Neural-network predictions (not calculations).

GaSiAs (space group Pmn2₁, No. 31) | ML-r2SCAN | high-frequency dielectric constant 11.5
MgBeTe₂ (space group P6₃mc, No. 186) | ML-HSE06 | high-frequency dielectric constant 5.98
Li₃ZrNbTe₂O₁₂ (space group P1, No. 1) | ML-r2SCAN | high-frequency dielectric constant 4.33
Th₃Al₂TeS₁₁ (space group P3, No. 143) | ML-r2SCAN and r2SCAN+rVV10 | high-frequency dielectric constant 7.01
Cu2ZnSiSe2S2 (space group Fmm2) | ML-r2SCAN | high-frequency dielectric constant 7.57
KP4O6Cl (space group P6/mmm) | ML-HSE06 | high-frequency dielectric constant 2.88
TaSnO₄ (space group P2/m, No. 10) | ML-r2SCAN | electronic dielectric permittivity ε_el (r2SCAN meta-GGA) 5.19
Ba₁₃Be₃S₂₄ (space group I4̄, No. 82) | ML-HSEsol | high-frequency dielectric constant 4.77
KSn23O34 (space group Amm2) | ML-HSE06 | high-frequency dielectric constant 4.72
Ag₂TaSbO₆ (space group Fm3̄m, No. 225) | ML-r2SCAN | high-frequency dielectric constant 5.07
Ca₂Pb₃S₈ (space group C222, No. 21) | ML-r2SCAN | electronic dielectric permittivity ε_el (r2SCAN meta-GGA) 7.65
Sr2Ca2Ga2Ge4O15 (space group P21) | ML-r2SCAN | high-frequency dielectric constant 3.10
NiSiO₄ (space group Cm, No. 8) | ML-HSE06 | high-frequency dielectric constant 4.00
Na₃LuCl₆ (space group R32, No. 155) | ML-r2SCAN | electronic dielectric permittivity ε_el (r2SCAN meta-GGA) 2.50
BaLaAlTiO₆ (space group Cm, No. 8) | ML-r2SCAN | electronic dielectric permittivity ε_el (r2SCAN meta-GGA) 4.93
Cs₂Au₂HgBi₂ (space group C2/m, No. 12) | ML-HSE06 | high-frequency dielectric constant 7.43
Mg₇Zn₈Hg₁₅Te₃₀ (space group C2/c, No. 15) | ML-r2SCAN | electronic dielectric permittivity ε_el (r2SCAN meta-GGA) 9.3
SnMg12Cd3Te16 (space group I-43m) | ML-r2SCAN | electronic dielectric permittivity ε_el (r2SCAN meta-GGA) 5.68
BaSn₇Bi₄Te₂S₁₆ (space group C2/c, No. 15) | ML-HSE06, on the structure from r2SCAN+rVV10 | high-frequency dielectric constant (HSE06) 11.4
Sr₂ZrTi(BO₃)₄ (space group P1̄, No. 2) | ML-HSE06, on the structure from r2SCAN | high-frequency dielectric constant (HSE06) 3.26
SiOS (space group I212121) | ML-r2SCAN | electronic dielectric permittivity ε_el (r2SCAN meta-GGA) 3.34
MgSc₂MoO₆ (space group P1, No. 1) | ML-r2SCAN+U and HSE06 | high-frequency dielectric constant 4.37
Sr3Ca3Bi4O12 (space group C2/c) | ML-HSE06 | high-frequency dielectric constant 3.96
CaMgIn₃Cu₃Sn₄S₁₂ (space group Pc, No. 7) | ML-r2SCAN | electronic dielectric permittivity ε_el (r2SCAN meta-GGA) 8.3
BaScF5 (space group Immm) | ML-r2SCAN+U and HSE06 | high-frequency dielectric constant 2.20
ZnSb₂F₁₂ (space group P1̄, No. 2) | ML-r2SCAN and r2SCAN+rVV10 | high-frequency dielectric constant 2.24
NaReMo₂O₈ (space group Pnma, No. 62) | ML-r2SCAN | high-frequency dielectric constant 8.1
Fe4Mg3Mn(PO4)4 (space group Pm) | ML-HSE06, on the structure from r2SCAN+U | high-frequency dielectric constant 2.97
Y₂Ga₂Ag₂Ge₄S₁₅ (space group P1, No. 1) | ML-HSE06 | high-frequency dielectric constant 5.51
Al₂InGaSb₄ (space group P1̄, No. 2) | ML-HSEsol | high-frequency dielectric constant 11.8
Mg₂SCl₂ (space group P3̄m1, No. 164) | ML-r2SCAN and r2SCAN+rVV10 | high-frequency dielectric constant 3.36
SrGd₂NiO₅ (space group Immm, No. 71) | ML-HSE06 | high-frequency dielectric constant 4.15